Estimated by a model fitted to DFT

| Formula | Theory | Remark | Separation work [J/m²] |
|---|---|---|---|
| MgAl2O4 (100) deposited on SrSnO3 (010) | ML-r2SCAN+rVV10 | - | 2.46 |
| PtGe (001) deposited on Ta2C (10-10) | ML-r2SCAN+rVV10 | - | 4.18 |
| I41/a HfGeO4(001) on Pca21 ZrO2(110) | ML-r2SCAN+rVV10 | - | 2.09 |
| ScNiSb (110) deposited on cubic CdS (110) | ML-r2SCAN+rVV10 | - | 1.91 |
| AlGaN2 (100) [wurtzite (11-20)] deposited on TaON (100) | ML-r2SCAN+rVV10 | - | 3.5 |
| ScPt (110) deposited on SnO2 (110) | ML-r2SCAN+rVV10 | this method failed a lab check: work of separation | 2.36 |
| hexagonal BN (0001) deposited on Bi4Te3 (10-14) | ML-r2SCAN+rVV10 | - | 0.22 |
| TaRu (101) deposited on Ni3Si (100) | ML-r2SCAN+rVV10 | - | 5.17 |